formula & method & remark & electron barrier from the first layer into the second [eV] \\
\hline
GeSn (12.5% Sn)/Al$_{0.0625}$Ga$_{0.9375}$As$_{0.1875}$Sb$_{0.8125}$ heterojunction, pseudomorphic on AlAs$_{0.875}$Sb$_{0.125}$(110) & ML-HSE06 with spin–orbit coupling & this method failed a lab check & 0.28 \\
HgMgSe (6.25% Hg)/Zn$_{0.375}$Cd$_{0.0625}$Mg$_{0.5625}$Se$_{0.8125}$Te$_{0.1875}$ heterojunction, pseudomorphic on InP(110) & ML-HSE06 with spin–orbit coupling & this method failed a lab check & 0.01 \\
InAlP (75% In)/Al$_{0.4375}$Ga$_{0.5625}$As$_{0.125}$Sb$_{0.875}$ heterojunction, pseudomorphic on GaAs(001) & ML-HSE06 with spin–orbit coupling & this method failed a lab check & -0.06 \\
InGaAs (62.5% In)/Zn$_{0.9375}$Mg$_{0.0625}$Se$_{0.1875}$Te$_{0.8125}$ heterojunction, pseudomorphic on InAs(001) & ML-HSE06 with spin–orbit coupling & this method failed a lab check & 1.29 \\
In$_{0.625}$Ga$_{0.375}$As$_{0.75}$Sb$_{0.25}$/CdSSe (75% Se) heterojunction, pseudomorphic on InAs(001) & ML-HSE06 with spin–orbit coupling & this method failed a lab check & 0.16 \\
In$_{0.1875}$Ga$_{0.8125}$As$_{0.5}$Sb$_{0.5}$/InP heterojunction, pseudomorphic on GaAs(001) & ML-HSE06 with spin–orbit coupling & this method failed a lab check & -0.19 \\
AlAsP (6.25% P)/HgMgS (68.75% Hg) heterojunction, pseudomorphic on GaAs(110) & ML-HSE06 with spin–orbit coupling & this method failed a lab check & -1.14 \\
In$_{0.0625}$Al$_{0.125}$Ga$_{0.8125}$As/InAlAs (31.25% In) heterojunction, pseudomorphic on GaAs(001) & ML-HSE06 with spin–orbit coupling & this method failed a lab check & 0.18 \\
Al$_{0.5}$Ga$_{0.5}$As$_{0.4375}$Sb$_{0.5625}$/In$_{0.875}$Al$_{0.125}$As$_{0.9375}$P$_{0.0625}$ heterojunction, pseudomorphic on InP(001) & ML-HSE06 with spin–orbit coupling & this method failed a lab check & -0.97 \\
Ge/ZnS0.5Se0.5 on Ge(110) & ML-HSE06 with spin–orbit coupling & this method failed a lab check & 0.01 \\
In$_{0.8125}$Al$_{0.0625}$Ga$_{0.125}$As/AlGaSb (43.75% Al) heterojunction, pseudomorphic on GaSb(110) & ML-HSE06 with spin–orbit coupling & this method failed a lab check & 1.29 \\
Si$_{0.75}$Ge$_{0.15625}$Sn$_{0.09375}$/Si$_{0.59375}$Ge$_{0.28125}$Sn$_{0.125}$ heterojunction, pseudomorphic on Si$_{0.75}$Ge$_{0.25}$(001) & ML-HSE06 with spin–orbit coupling & this method failed a lab check & 0.04 \\